Estimates from a network trained on simulations for possibly hypothetical materials (not first-principles results)

ML-r2SCAN meta-GGA predicts that a largely disordered Cd₃Al/amorphous HfO₂ gate stack (remark: a learned potential made the glass; this method failed a lab check) has a metal gate effective work function of 3.66 eV.

ML-r2SCAN meta-GGA predicts that an OsTi/amorphous SiO₂ gate stack (remark: a learned potential made the glass; this method failed a lab check) has a metal gate effective work function of 3.84 eV.